# Properties predicted by machine learning for possibly hypothetical materials

ML-r²SCAN+rVV10 with HSE06 band edges run on Fe4N(110)/SrSnO3(001), coincidence cell 2 (remark: this method failed a lab check) finished: electron injection barrier = 0.23 eV
ML-r²SCAN+rVV10 with HSE06 band edges run on LaRh2(110)/Sb2Se3(100) (remark: this method failed a lab check) finished: electron injection barrier = 0.56 eV
ML-r²SCAN+rVV10 with HSE06 band edges run on Mg(10-10)/hexagonal MoS2(0001) (remark: this method failed a lab check) finished: electron injection barrier = 0.44 eV
ML-r²SCAN+rVV10 with HSE06 band edges run on Fm-3m ThSe(100) on P-4m2 AlInP2(001) [zincblende (100)] (remark: this method failed a lab check) finished: electron injection barrier = 0.75 eV
ML-r²SCAN+rVV10 with HSE06 band edges run on Pd2Ge(10-10)/Ba3In2O6(001) (remark: this method failed a lab check) finished: electron injection barrier = -0.09 eV
ML-r²SCAN+rVV10 with HSE06 band edges run on LaNi2(100)/rhombohedral LaAlO3(01-12) (remark: this method failed a lab check) finished: electron injection barrier = 1.80 eV
ML-r²SCAN+rVV10 with HSE06 band edges run on NdGa2(10-12)/SrZnO2(001) (remark: this method failed a lab check; 4f levels left out) finished: electron injection barrier = 0.42 eV
ML-r²SCAN+rVV10 with HSE06 band edges run on Au(110)/InI(111) (remark: this method failed a lab check) finished: electron injection barrier = 0.92 eV
ML-r²SCAN+rVV10 with HSE06 band edges run on Ti3O(0001)/KPrTe2(10-14) (remark: this method failed a lab check; 4f levels left out) finished: electron injection barrier = 0.09 eV
ML-r²SCAN+rVV10 with HSE06 band edges run on V2AlC(0001)/Ba2SnO4(001) (remark: this method failed a lab check) finished: electron injection barrier = 0.39 eV
ML-r²SCAN+rVV10 with HSE06 band edges run on IrO2(100)/SrTa2O6(101) (remark: this method failed a lab check) finished: electron injection barrier = 2.42 eV
ML-r²SCAN+rVV10 with HSE06 band edges run on YAg(100)/PtS(101) (remark: this method failed a lab check) finished: electron injection barrier = 0.65 eV
ML-r²SCAN+rVV10 with HSE06 band edges run on CuS2(110)/BaTe3(100) (remark: this method failed a lab check) finished: electron injection barrier = 0.74 eV
ML-r²SCAN+rVV10 with HSE06 band edges run on Rh(100)/SnSb2Te4(0001) (remark: this method failed a lab check) finished: electron injection barrier = 0.00 eV
ML-r²SCAN+rVV10 with HSE06 band edges run on Al(110)/Ag2ZnSnS4(001) (remark: this method failed a lab check) finished: electron injection barrier = 0.12 eV
ML-r²SCAN+rVV10 with HSE06 band edges run on ScPt(110)/rhombohedral InSe(0001) (remark: this method failed a lab check) finished: electron injection barrier = 0.20 eV